Estimates from a network trained on simulations (not first-principles results)

* As2Ge3Se6 in No. 166, (10-14) face: ML-DFT (r2SCAN) E_surf 0.20 J m-2
* Bi11GaF36 in C2, (20-1) surface: ML-DFT (r2SCAN) E_surf 0.41 J m-2
* Sc14Al4Tl3C13 in C2/m, (201) surface: ML-DFT (r2SCAN) E_surf 1.29 J m-2
* Ag2MgSiS4 in Pc, (010) surface: ML-r2SCAN+rVV10 E_surf 0.48 J m-2
* Au14C16PSZr32 in No. 11, (31-1) face: ML-DFT (r2SCAN) E_surf 1.67 J m-2
* Ge4TmZr in No. 38, (013) face: ML-DFT (r2SCAN) E_surf 1.20 J m-2
* HfIrZn in No. 63, (131) face: ML-DFT (r2SCAN) E_surf 1.87 J m-2
* AuBiS in Pnma, (100) surface: ML-r2SCAN+rVV10 E_surf 0.36 J m-2
* HfScNb3V3O16 in P-1, (1-11) surface: ML-DFT (r2SCAN) E_surf 1.07 J m-2
* C4Nb4Ta in No. 12, (001) face: ML-r2SCAN+rVV10 E_surf 2.86 J m-2
* CaGaP in No. 129, (001) face: ML-DFT (r2SCAN) E_surf 0.47 J m-2
* Ba3NaTe4 in No. 65, (110) face: ML-r2SCAN+rVV10 E_surf 0.42 J m-2
* In2Mg5 in No. 72, (011) face: ML-DFT (r2SCAN) E_surf 0.68 J m-2
* AgAlCaLa in No. 216, (100) face: ML-DFT (r2SCAN) E_surf 0.94 J m-2
* NScZr2 in No. 123, (111) face: ML-DFT (r2SCAN) E_surf 1.63 J m-2
* Ga8Nb4Ni10Pd in No. 227, (111) face: ML-DFT (r2SCAN) E_surf 1.88 J m-2